Machine-learning estimates, not calculations

Calculations on cubic CoSi2(111)/rhombohedral NiS(10-11) with surrogate r2SCAN+rVV10 yield a work of separation of 1.97 J/m².

Calculations on Fm-3m ScSe(100) on Ibam V6Si5(010) with surrogate r2SCAN+rVV10 yield a work of separation of 1.99 J/m².

Calculations on Pnma IrGe(001) on R-3m Ti5Al2C3(0001) with surrogate r2SCAN+rVV10 yield a work of separation of 4.3 J/m².

With surrogate r2SCAN+rVV10, we obtain for cubic Nb3Pt(110)/trigonal GeO2(10-11) (remark: this method failed a lab check: work of separation) a work of separation of 3.46 J/m².

With surrogate r2SCAN+rVV10, we obtain for C40 TaGe2(10-11)/CsCl-type PrHg(111) a work of separation of 2.53 J/m².

With surrogate r2SCAN+rVV10, we obtain for Cmc21 Cs2S3(110) on Pmn21 AgCd2GaS4(010) a work of separation of 0.49 J/m².

With surrogate r2SCAN+rVV10, we obtain for orthorhombic YGe(001)/bcc W(111) a work of separation of 3.24 J/m².

With surrogate r2SCAN+rVV10, we obtain for tetragonal TaO2(100)/orthorhombic NiSi(011) a work of separation of 1.42 J/m².

Calculations on tetragonal CdSnAs2(110)/perovskite LaLuO3(001) with surrogate r2SCAN+rVV10 yield a work of separation of 1.22 J/m².

With surrogate r2SCAN+rVV10, we obtain for cubic TiC(100)/orthorhombic YGe3(010) a work of separation of 2.28 J/m².

With surrogate r2SCAN+rVV10, we obtain for 413 MAX phase AlTi4N3(0001)/orthorhombic Cs2Se3(110) (remark: this method failed a lab check: work of separation) a work of separation of 1.43 J/m².

Calculations on cubic PtSn2(110)/cubic TiN(100) with surrogate r2SCAN+rVV10 yield a work of separation of 1.03 J/m².